# Learned estimates of DFT results for materials that may not exist (not calculations)

1. rhombohedral CsCd2Zn2As2P [R-3m]: ML-r2SCAN shifted to the HSE06 gap ordinary refractive index at 589 nm 3.7
2. trigonal TlNiCeO6 [P-31c]: ML-r2SCAN shifted to the HSE06 gap ordinary refractive index at 589 nm 3.1